Within ML-r2SCAN, the strontium lanthanum oxide Sr2La2O5 (space group No. 62) is found to have a bulk modulus of 79 GPa. the neodymium actinium oxide NdAcO3 (space group No. 161) was studied in ML-r2SCAN, where its bulk modulus equals 108 GPa.